However they are worded, all statements below give machine-learned estimates of the named method's results, not calculations or measurements. Some random noise has been added.

According to surrogate HSE06, the defect-defect binding energy for a pair of adjacent defects in zinc-blende ZnS comprising substitutional O on the S site and the H interstitial (remark: all defects neutral) equals 1.90 eV.
The surrogate r2SCAN value of the interface segregation energy (lowest-energy interface site minus semiconductor bulk site) for an interstitial Li atom at an interface site in the La3In (relaxed from COD 1538828)/Si(001) stack (remark: an idealized interface) is -0.2 eV.
The surrogate HSE06 cumulative binding energy for the vacancy-centred Sb2MgV cluster in Si (remark: all defects neutral) is 5.5 eV.
The surrogate HSE06 result for the pair binding energy (neutral charge states, negative if unbound) of a single Au atom replacing Si in the first coordination shell of a single vanadium atom replacing Si in SiGe, ordered as zinc blende (the real alloy is random) is about 1.2 eV.
With the surrogate r2SCAN functional, the film-substrate work of separation (including relaxation, with the impurity remaining on the surface where it is more stable) for V(110) in contact with paratellurite-type TeO2(101) across an interface containing 1.0e15 atoms/cm² of C (remark: not checked against measurements) works out to 0.92 J/m2.
Applied to an interface between amorphous Si0.7Ge0.3O2 and Si(001) containing Na at an interstitial site (remark: an idealized interface; a learned potential made the glass), surrogate r2SCAN gives the interfacial segregation energy as about -4.6 eV.
The short answer is that the surrogate r2SCAN best-site segregation energy for interstitial Hf at the Ge(111) face beneath a layer of Ta2C (remark: an idealized interface) is -2.34 eV.
The interstitial detachment energy (cost of moving the added interstitial far from the cluster, all species neutral) that surrogate HSE06 assigns to one F atom in an interstitial position held at a dopant-vacancy complex of composition SbV in silicon is 2.7 eV.
What does surrogate HSE06 give for the neutral-pair binding energy (positive when the pair is more stable than its separate neutral parts) of SiGe, ordered as zinc blende (the real alloy is random) containing Zr substituting for Si and an extra Ta atom between lattice sites as nearest neighbours? 1.4 eV.
We consider the 1NN complex of the Br-on-Si substitution with Zr on the Si sublattice in Si (remark: all defects neutral), for which the surrogate HSE06 binding energy is about 2.4 eV.
